These calculated values have been blurred a little, so none is exact.

Property: ΔEm ([0 0 1] direction); system: O-vacancy-assisted migration of O-site C in polar orthorhombic HfO2 (q = -2); approximate r2SCAN value: about 2.68 eV.
In the approximate r2SCAN description of Si0.5Ge0.5 on (001) Si with In substitution for either Ge or Si at the interface (2D concentration of 1.69×10¹⁴ atoms per cm²) (remark: the alloy is an ordered stand-in), the impurity energy in bulk Si0.5Ge0.5 relative to bulk silicon is about -0.3 eV.
The approximate HSE06 + SOC conduction-band offset (GaAs0.8125Sb0.1875 minus In0.3125Ga0.6875P) for an In0.3125Ga0.6875P/GaAs0.8125Sb0.1875 heterostructure, (001) orientation, at the in-plane lattice constant of GaAs is -0.1 eV.
The short answer is that the approximate r2SCAN+rVV10 with HSE06 band edges conduction-band offset (SrAu2O4 minus CsF) for CsF(110) with a SrAu2O4(100) overlayer is about -2.37 eV.
The approximate HSE06 migration barrier in the (0 0 1) plane for Ge hopping between interstitial positions in bulk 2H-WSe2 (q = +2) (remark: r2SCAN's barrier changed by -0.14 eV from the smaller supercell to the larger, so it may not be converged in the cell's size) is about 1.68 eV.
In approximate HSE06, the E(2+/0) - E_VBM associated with the complex formed by a C dopant on an O site and a Ge dopant on a Si site (C_O–Ge_Si) in quartz (SiO2) (No. 154) (remark: C_O–Ge_Si(+2) has rearranged away from the named sites; C_O–Ge_Si can rearrange into a lower defect) is 2.67 eV.
We consider Cu on Zn's site next to a vacancy of O in wurtzite ZnO (P63mc), for which the approximate HSE06 metastable E(0/-) - E_VBM is about 1.47 eV.
Entry for the complex formed by a Si dopant on a La site and a Zr dopant on a La site (Si_La–Zr_La) in A-type La2O3 (remark: the host may rearrange around Si_La–Zr_La(0)): approximate HSE06 metastable E_CBM - E(0/-) = about 0.0 eV.
If you need the segregation energy normalised per defect for a Σ13(320) molybdenum grain boundary containing one vacancy at the spacious site and another at the compressed site, approximate r2SCAN (Ansatz, on a learned potential's structure, grain ang: 14, mesh ang: 32) gives about -2.01 eV.
[approximate r2SCAN] The E(3+/+) - E_VBM for the complex formed by antisite Si on the N sublattice and the O interstitial (Si_N–O_i) in β-Si3N4 (No. 176) (remark: Si_N–O_i(+3) can rearrange into a lower defect; the host may rearrange around Si_N–O_i(+3); Si_N–O_i(+1) can rearrange into a lower defect; the host may rearrange around Si_N–O_i(+1); Si_N–O_i can rearrange into a lower defect) is 0.38 eV.
Note that the approximate r2SCAN+rVV10 with HSE06 band edges conduction-band offset (WSe2 minus BiTeI) for the 2D heterostructure WSe2/BiTeI is about 1.7 eV.
Result for antimony substituted for nitrogen at the interface of Al0.25Ga0.75N grown on GaN(0001) (2D concentration of 0.71×10¹⁴ atoms per cm²), approximate r2SCAN level, band offset shift (Al0.25Ga0.75N − GaN): about -0.07 eV.
